Machine-learning estimates, not calculations

Calculations on Be replacing a Ge atom paired with Te in place of one O atom in rutile GeO2 with surrogate HSE06 yield a pair binding energy at total charge +2 of 4.37 eV.